triclinic Y$_{11}$NbF$_{36}$ (No. 1) | ML-r2SCAN+U | G: 52 GPa
a-SiO$_2$/(Mo,W)O$_x$/a-HfO$_2$ (Mo:W = 75:25 in the interlayer) | ML-r²SCAN (remark: a learned potential made the glass; this method failed a lab check; the HfO2 is largely crystalline) | ΔV$_T$: -0.22 V
triclinic Sn$_{16}$H$_{22}$La$_2$O$_{14}$P$_4$ (No. 2) | ML-r2SCAN+rVV10 | G: 8 GPa
1T-TaSe$_2$ contact to 1L MoTe$_2$ | ML-r2SCAN+rVV10 with HSE06 band edges (remark: this method failed a lab check) | E$_c$ − E$_F$ at the interface: 1.1 eV
monoclinic RuAl$_2$Sn$_4$ (No. 10) | ML-r²SCAN | free-carrier plasma frequency: 4.3 eV
monoclinic Zn$_2$H$_5$C$_9$N$_3$O$_3$ (No. 15) | ML-r²SCAN | bulk modulus B: 21 GPa
VPd3 on InGaAs2(110) | ML-r²SCAN | interfacial energy per unit area (γ$_{int}$): 0.2 J m⁻²
ZrSe$_3$(001)/Si(100) | ML-r2SCAN+rVV10 with HSE06 band edges | ΔE$_v$ (film relative to the substrate): -0.1 eV